{"formula": "Hf₅In₃Sb", "sg": "No. 193", "xc": "ML-r2SCAN", "modulus of elasticity in shear [GPa]": 64}
{"formula": "CaIr₆Si₄", "sg": "No. 187", "xc": "ML-r2SCAN", "plasma frequency ωp [eV]": 3.1}
{"formula": "Fm-3m Na2S(111) on Fm-3m TiN(100)", "xc": "ML-r2SCAN+rVV10", "remark": "this method failed a lab check", "ideal work of separation [J/m2]": 0.5}
{"formula": "W(110) in contact with TaC(110)", "xc": "ML-r2SCAN+rVV10", "remark": "this method failed a lab check", "ideal work of separation [J/m2]": 5.4}
{"formula": "YRuO3", "sg": "Pnma", "xc": "ML-r2SCAN+U", "me* [m_0]": 3}
{"formula": "Sm₃V₁₂FeO₃₆(1 0 0) surface", "sg": "No. 15", "case": "from the bulk band edges", "xc": "ML-r2SCAN", "remark": "4f levels left out", "ionization potential [eV]": 8.3}
{"formula": "LiCd₄V₃O₁₂", "sg": "No. 194", "xc": "ML-r2SCAN", "valence-band hole effective mass [m_0]": 3.0}
{"formula": "PbHfO₃/KTa₀.₅Nb₀.₅O₃ heterojunction grown on BaSnO₃(001)", "xc": "an ML model of a dielectric-dependent hybrid with spin–orbit coupling", "remark": "this method failed a lab check", "band offset VBM(PbHfO₃) − VBM(KTa₀.₅Nb₀.₅O₃) [eV]": 0.6}